trigonal NiS14Sc6Si2 (P3) | ML-r2SCAN (remark: without LO-TO splitting) | highest phonon wavenumber at q = 0 (without LO–TO splitting): 569 cm^-1